Surrogate-model predictions

Pnma TiSi(210) on Pm-3m TmIn3(110) | estimated r²SCAN+rVV10 | work of separation (WoS): 1.9 J/m²
I4₁md NbP(001) grown on Pm3̄n Mo₃Ga(100) | estimated r²SCAN+rVV10 | work of separation (WoS): 4.9 J/m²
Pm-3m VRh3(100) on P-4m2 CdZnTe2(100) [zincblende (110)] | estimated r²SCAN+rVV10 (remark: this method failed a lab check: work of separation) | work of separation (WoS): 2.2 J/m²
Cmc2₁ Gd₃GaO₆(110) grown on Fd3̄m Y₂Ti₂O₇(100) | estimated r²SCAN+rVV10 | work of separation (WoS): 1.4 J/m²
Fm3̄m NdTe(100) grown on P6/mmm SrPd₅(0001) | estimated r²SCAN+rVV10 | work of separation (WoS): 2.8 J/m²
P6₃/mmc Co(0001) grown on Pnma PdSi(101) | estimated r²SCAN+rVV10 | work of separation (WoS): 3.5 J/m²
P4/nmm InBi(001) on Pm-3m ZrRu(100) | estimated r²SCAN+rVV10 | work of separation (WoS): 2.9 J/m²
Pm3̄m YPt₃(110) grown on P6₃/mmc Zr(0001) | estimated r²SCAN+rVV10 | work of separation (WoS): 5.6 J/m²
P3̄1c Ti₆O(101̄0) grown on P3̄1m Li₂ZrF₆(101̄0) | estimated r²SCAN+rVV10 (remark: this method failed a lab check: work of separation) | work of separation (WoS): 1.3 J/m²
P-3m1 Ta2C(0001) on P63mc MoN(11-20) | estimated r²SCAN+rVV10 | work of separation (WoS): 4.6 J/m²
P-3m1 MgAl2C2(0001) on F-43m GaSb(111)A | estimated r²SCAN+rVV10 | work of separation (WoS): 0.8 J/m²
Fm3̄m Cu(100) grown on Pa3̄ RuTe₂(110) | estimated r²SCAN+rVV10 (remark: this method failed a lab check: work of separation) | work of separation (WoS): 2 J/m²
R-3m Bi4Se3(0001) on P63/mmc Ti3AlC2(0001) | estimated r²SCAN+rVV10 | work of separation (WoS): 3.1 J/m²
R3̄m RbLaO₂(0001) grown on Fm3̄m Rb₂SnCl₆(111) | estimated r²SCAN+rVV10 | work of separation (WoS): 0.3 J/m²
Fm-3m KH(100) on Cmcm AgCuS(010) | estimated r²SCAN+rVV10 | work of separation (WoS): 0.3 J/m²
film of In(101) on NbB(111) (CrB type) | estimated r²SCAN+rVV10 (remark: this method has passed no lab check, and failed one on pairs that react) | interfacial cleavage energy: 2.3 J/m²